Properties predicted by machine learning for real and hypothetical materials:

According to ML-DFT-HSE06, CsAg2Se2 [P-4m2] has an estimated Eg of 0.00 eV.
According to ML-DFT-r2SCAN, LaCo9Si4 [I4/mcm] has a Drude plasma frequency of 2.28 eV.
At the ML-DFT-HSE06 level, AgSc7Se5 [Cmcm] shows an estimated Eg of 0.00 eV.
At the ML-r²SCAN with hybrid band edges level, amorphous Be0.7Ti0.3O1.3 on 4H-SiC (remark: a learned potential made the glass; this method failed a lab check) shows an Ec(Be0.7Ti0.3O1.3) - Ec(4H-SiC) of 0.17 eV.
At the ML-DFT-r2SCAN level, SiIn3Zn4 [C2/m] shows a Drude plasma frequency of 6.79 eV.
At the ML-r²SCAN+rVV10 level, amorphous Ta63Nb25Bi12 oxide (remark: a learned potential made the glass) shows a Young's modulus (Y) of 79 GPa.
At the ML-DFT-r2SCAN level, the (21-30) surface of Mn2Co3Sn [P63/mmc] shows an electron work function of 4.18 eV.
According to ML-DFT-r2SCAN, Ag at infinite dilution in fcc aluminum has a heat of solution with respect to the pure elemental solute of 0.21 eV.
According to ML-r²SCAN and r²SCAN+rVV10, C14H21NO [P21] has a clamped-ion dielectric permittivity ε(∞) of 2.59.
According to ML-r²SCAN+rVV10, InP (110) grown on Ni3S2 (10-11), lattice match 3 (remark: this method failed a lab check) has an ideal work of separation of 0.98 J/m2.
According to ML-r²SCAN with HSE06's shift, amorphous Ta2O5-MgO (molar ratio 40.8:59.2) (remark: a learned potential made the glass; this method failed a lab check) has an estimated Eg (Tauc) of 4.91 eV.
According to ML-r²SCAN+rVV10, C3F4Cl4O2 [P21/c] has an estimated Eg of 5.46 eV.
According to ML-DFT-r2SCAN, the (10-10) surface of MnTa3S8 [P63mc] has a surface energy σ of 0.58 J/m2.
At the ML-DFT-r2SCAN level, Al2In4Sb3Se3 [P4/nmm] shows a K0 of 41.8 GPa.
According to ML-DFT-r2SCAN, Ti2CB2O8 [Pbcn] has a conduction-band effective mass of 5.3 m₀.
At the ML-DFT-r2SCAN level, Ag/Ra site exchange in RaAg [P63/mmc] (charge: 0) shows a defect formation energy E_form of a closely spaced antisite pair of 2.71 eV.
At the ML-r²SCAN+rVV10 level, CdBeSb4 [P41] (temperature: 300) shows an isotope-pure κph at T = 300 K, averaged over directions (BTE, r2SCAN) of 5.1 W/(m K).
At the ML model of the study of adsorption in HSE06+D4 (starting from r²SCAN's structures) level, the (101) surface of GaAlBi [P21/m] shows an adsorption energy E_ads of CO calculated using HSE06 with the D4 dispersion correction of -0.43 eV.
At the ML-DFT-HSE06 level, Rb2Y2CrGaSe7 [P-1] shows a clamped-ion dielectric permittivity ε(∞) of 5.42.
At the ML-r²SCAN+rVV10 level, the (210) surface of CaAgCuCl4 [Pm] shows a surface energy σ of 0.31 J/m2.
At the ML-DFT-r2SCAN level, amorphous Si51Al43Sc6 oxide (remark: a learned potential made the glass) shows a formation energy per atom of -3.03 eV/atom.
According to ML-DFT-r2SCAN, NbAg9 [C2/m] has a Drude plasma frequency of 4.07 eV.
At the ML-HSE06 + SOC level, the interface of AlxGa1−xP (x = 0.6875) with InxAl1−xAs (x = 0.25) grown on GaAs(001) (remark: this method failed a lab check) shows an Ev(Al0.6875Ga0.3125P) - Ev(In0.25Al0.75As) of -0.39 eV.
According to ML-r²SCAN+rVV10, Ta3SIBr6 [P3m1] (at 300 K) has a lattice thermal conductivity κ_pure of isotopically pure material of 4.5 W/(m K).